Surrogate-model predictions

- P4/mcc NbTe4(111) on P6422 TaSi2(0001): ML-r2SCAN+rVV10 W_sep 1.69 J m⁻²
- yttrium monosilicide (010) grown on GST(0001): ML-r2SCAN+rVV10 (remark: this method failed a lab check: work of separation) W_sep 1.47 J m⁻²
- ZrRh3(110) grown on AuSn4(110): ML-r2SCAN+rVV10 W_sep 3.6 J m⁻²
- Fm-3m DyH2(110) on P-6m2 WC(10-10): ML-r2SCAN+rVV10 W_sep 2.58 J m⁻²